Surrogate-model predictions for known or invented materials.

Crystal, Symmetry, Functional, Elastic modulus [GPa]
Ba3In2Cd2Br2, P63/mmc, ML-DFT-PBEsol, 40.5
Ba3Mg4InAg8, P6_3/mmc, ML-DFT (r2SCAN), 41.3
Hf3Cu2In3, P-62m, ML-DFT (r2SCAN), 146
HfCu4In3, I4/mmm, ML-r2SCAN+rVV10, 113